Machine-learning estimates, not calculations

With ML-estimated r2SCAN+rVV10, we obtain for I-42m V3S(100) on P42/mnm TiO2(100) (remark: this method failed a lab check: work of separation) a work of separation of 2.14 J/m².
With ML-estimated r2SCAN+rVV10, we obtain for Hf(0001)/ZrSi2(001) (C49 structure) (remark: this method has passed no lab check, and failed one on pairs that react) a work of separation of 3.86 J/m².
Calculations on Au(100) deposited on RbHoS2(0001) with ML-estimated r2SCAN+rVV10 (remark: this method failed a lab check: work of separation) yield a work of separation of 0.35 J/m².
With ML-estimated r2SCAN+rVV10, we obtain for hexagonal ZnS(10-10) deposited on LaSeF(10-12) a work of separation of 0.78 J/m².
With ML-estimated r2SCAN+rVV10, we obtain for Pb(100) deposited on BaSnF6(11-20) (remark: this method failed a lab check: work of separation) a work of separation of 0.32 J/m².
With ML-estimated r2SCAN+rVV10, we obtain for Re(0001) deposited on Ca4As2O(001) (remark: this method failed a lab check: work of separation) a work of separation of 1.5 J/m².
Calculations on LaRh(001) deposited on Tl(10-11) with ML-estimated r2SCAN+rVV10 yield a work of separation of 1.64 J/m².
Calculations on FeP2(101) deposited on Ca3Ti2O7(100) with ML-estimated r2SCAN+rVV10 yield a work of separation of 1.23 J/m².